Machine-learning estimates, not calculations

| Formula | Functional | Remark | Work of separation [J m⁻²] |
|---|---|---|---|
| K2UO4 (001) with a Zr2Si (101) overlayer | estimated r2SCAN+rVV10 | this method failed a lab check: work of separation | 1.49 |
| TiPtGe (100) with a LiGa (100) overlayer | estimated r2SCAN+rVV10 | this method failed a lab check: work of separation | 2.53 |
| ZrTe3 (001) with a TiB (101) overlayer | estimated r2SCAN+rVV10 | - | 2.49 |
| Fd-3m Si(110) on I4/mmm Ba2SnO4(001) | estimated r2SCAN+rVV10 | - | 1.12 |
| Fddd TiGe2(111) on Cmcm AgCuS(010) | estimated r2SCAN+rVV10 | this method failed a lab check: work of separation | 1.21 |
| fcc Co (110) with a HfB12 (110) overlayer | estimated r2SCAN+rVV10 | - | 4.97 |
| Pmmn Cu3Al(021) on Fd-3m LaMg2(111) | estimated r2SCAN+rVV10 | - | 2.34 |
| Pnma Pt3Ge2(100) on R-3m BaGeF6(10-10) | estimated r2SCAN+rVV10 | this method failed a lab check: work of separation | 0.39 |
| Bi(0001) on CaMoO4(001) (scheelite structure) | estimated r2SCAN+rVV10 | this method failed a lab check: a work of adhesion's change between two substrates | 0.27 |
| LuS (100) with a Sn (110) overlayer | estimated r2SCAN+rVV10 | - | 1.24 |
| Pd5B2 (100) with a Zr (10-10) overlayer | estimated r2SCAN+rVV10 | - | 4.66 |
| Ru7B3 (10-10) with an Al (100) overlayer | estimated r2SCAN+rVV10 | - | 4.45 |
| Na4OI2 (001) with a ThSe (100) overlayer | estimated r2SCAN+rVV10 | this method failed a lab check: work of separation | 0.2 |
| tetragonal ZrO2 (100) with a HfGeO4 (001) overlayer | estimated r2SCAN+rVV10 | - | 2.5 |
| NaHoS2 (0001) with an YB4 (100) overlayer | estimated r2SCAN+rVV10 | this method failed a lab check: work of separation | 1.79 |
| Os (0001) with a Bi2Ru2O7 (111) overlayer | estimated r2SCAN+rVV10 | - | 2.86 |
| V(110) on Bi2O3(−101) (bismite structure) | estimated r2SCAN+rVV10 | this method failed a lab check: a work of adhesion's change between two substrates | 3.16 |
| P4/mcc TaTe4(100) on Immm V3B4(001) | estimated r2SCAN+rVV10 | - | 2.18 |
| LaB6 (111) with a VH2 (111) overlayer | estimated r2SCAN+rVV10 | - | 2.46 |
| SrHg (100) with a Ti2AlC (0001) overlayer | estimated r2SCAN+rVV10 | - | 2.6 |
| Fe (110) on TiSi-ended Ti5Si3 (0001) | estimated r2SCAN+rVV10 | this method has passed no lab check, and failed one on pairs that react | 4.14 |
| WB (112) with a TaN (10-10) (P-6m2) overlayer | estimated r2SCAN+rVV10 | - | 2.24 |
| Ge (111) with a WB2 (0001) overlayer | estimated r2SCAN+rVV10 | this method failed a lab check: work of separation | 3.27 |
| LaPd3 (111) with a PtIn2 (111) overlayer | estimated r2SCAN+rVV10 | - | 1.93 |